Estimates, from a fitted model

For each compound: ML-estimated band gap [eV]; ML-estimated highest phonon frequency [cm⁻¹]
Mg2Zn7Ga6Se18, 2.51 330
Rb2TiF2Cl4, 2.77 530
K2Gd2Sb2S9 (C2/m), 1.94 380
Na4Tm2Y2Fe6O17, 2.01 670
Lu0.98Eu0.02PO4, 8.69 1100
GaS3Si, 3.04 600
CsGeTaO5, 4.22 980
Fe0.1Mg0.9Se (Fm-3m), 2.78 260
SiBiPPdO8, 2.12 1100
CaPdBr3.6Cl0.4O12, 2.50 940
Sc0.1Ga0.9N, 3.46 720
In0.477Al0.1Ga0.37B0.053As, 0.96 460
In2BAs3O12, 4.25 1100
Co2Ge4Pb3Se14, 1.24 310
PbTe0.3Se0.7, 0.20 45
CdSe0.96Mg0.04, 1.85 230
BaYInS4, 2.87 350
Tb0.2Ce0.8ClO, 2.94 460
TeS2F2, 2.44 530
NaMgSb0.01P0.99, 1.83 330
In2SnPbS6, 1.58 340
K3Y0.98Ce0.02P2O8, 7.61 1100
Zn3ClC, 2.04 660
Ce3MgZn3Ni8H24, 1.13 1500
K2SeCl0.12Br5.88, 2.06 240
As0.5P0.5S3, 2.54 590
Na0.85Si0.15YTe4O10, 3.94 830
Sr2ScSbW3O12, 2.96 920
Cd5AlSnTe8, 1.28 290
YFeAsH2O2, 1.38 1800
CdCu2(PtS3)2, 0.91 380
LaGd3N4, 1.27 460